Estimates, from a fitted model

ML-estimated elastic constant C11 [GPa]:
K7Pd2Cl11 | 24.8
Y0.43Er0.57Fe2 | 146
Cs2OsCl6 | 17.6
Na2SnF6 | 59
CHoNi2O2 | 294
Ti(WO4)2 | 151
Al2Zn3Si3O12 | 294
SrLu3Br9Cl2 | 41.9
InTlF4 | 87
PClF12 | 10.6
CeMgAl | 80
Nb0.47Pd0.53 | 288
Tm3Cd3Pd2 | 116
YGe3 | 121
Tm2Mo2O7 | 310
Y2Zn2SiO7 | 225